ML-r2SCAN+rVV10 predicts that glassy AlGeSe (atomic ratio Al:Ge:Se = 19:38:43) (remark: a learned potential made the glass) has an elastic modulus (E) of 48 GPa. ML-r2SCAN meta-GGA gives a BePd contact to 4H-SiC(0001) an interfacial energy per unit area (γ_int) of 1.6 J m-2. ML-r2SCAN with HSE06 band edges predicts that Y(Si) in orthorhombic Os2Si3 (Pbcn) (at the chemical potential limit most favorable to the defect) (remark: further charges may be stable) has a formation energy (E_F = E_g/2) of 2.7 eV. ML-HSE06 hybrid DFT predicts that glassy Si23Sc6.9Al4.6Ta3.8O38.8N22.8 (remark: a learned potential made the glass) has a predicted band gap including tail states of 3.9 eV.